Learned estimates of DFT results (not calculations)

According to ML-r2SCAN+rVV10, Ge5TeSe4 (space group I4, #79) has an elastic constant (C66) of 36.8 GPa.
According to ML-DFT (r2SCAN), LaTa2Mg3 (space group P4/mmm) has an elastic constant (C66) of 41.7 GPa.
According to ML-DFT (r2SCAN), schafarzikite-type MgSb2O4 has an elastic constant (C66) of 50.9 GPa.
According to ML-DFT (r2SCAN), MnZn2MoRu3W (space group P4mm, #99) has an elastic constant (C66) of 105.7 GPa.
At the ML-DFT (r2SCAN) level, Lu2NbIn3O10 (space group P-1, #2) shows an elastic constant (C66) of 69.8 GPa.
According to ML-DFT (r2SCAN), PdCuZn (space group I4mm, #107) has an elastic constant (C66) of 68.5 GPa.
At the ML-r2SCAN+rVV10 level, Li14Zr3Ga7Te7Se33 (space group P1) shows an elastic constant (C66) of 16.5 GPa.
At the ML-DFT (r2SCAN) level, CeNCl (space group P4/nmm, #129) shows an elastic constant (C66) of 69.8 GPa.
At the ML-DFT (r2SCAN) level, SrIrPtGe2 (space group P4/nmm, #129) shows an elastic constant (C66) of 50.1 GPa.
At the ML-DFT (r2SCAN) level, Rh2PtS4 (space group P4_122, #91) shows an elastic constant (C66) of 33.1 GPa.
At the ML-DFT (r2SCAN) level, LiSi2N3 (space group Cc, #9) shows an elastic constant (C66) of 143.3 GPa.
At the ML-DFT (r2SCAN) level, Zr3IrC (space group Cmcm, #63) shows an elastic constant (C66) of 74.0 GPa.